Machine-learning estimates, not calculations

Q: What does ML-r²SCAN+rVV10 give for the orthorhombic Pd7Se4(010)/hexagonal dysprosium(10-10) interface?
A: The separation work is 3.81 J m-2.